Machine-learning estimates for real and hypothetical materials

Calculations on a Ru(0001) contact to ML Sb2Te3 with ML-r²SCAN+rVV10 yield an unrelaxed interfacial cleavage energy of 2.0 J m-2.
Calculations on melt-quenched amorphous SiYOxNy (Si:Y = 72:28, O:N = 91:9) with ML-HSE (remark: a learned potential made the glass) yield a predicted E_gap (incl. tail states) of 5.1 eV.
With ML-r²SCAN+rVV10, we obtain for a VS2 contact to ML TiS3 an unrelaxed interfacial cleavage energy of 0.3 J m-2.
Calculations on a selenium dopant on a tellurium site in MgCdTe2 (space group I-42d) (in the growth that favours it most) with ML-r²SCAN+rVV10 with HSE06 band edges (remark: further charges may be stable) yield a formation energy with the Fermi level at midgap of 0.2 eV.
With ML-r²SCAN, we obtain for Sr11Zn12InPd2Rh6 (space group Pnma) a plasma energy ħω_p of 2.3 eV.
With ML-r²SCAN, we obtain for a neutral ruthenium monovacancy in Sr3Ru2O7 (space group I4/mmm) (Ru-rich) a formation enthalpy of 1.4 eV.
Calculations on CuMn2(AsO4)2 (space group P-1) with ML-r²SCAN+U yield a heat of formation of -1.6 eV per atom.
With ML-r²SCAN, we obtain for Cs3Ba4Cr3C6O24 (space group P3m1) an effective mass of holes of 13 m₀.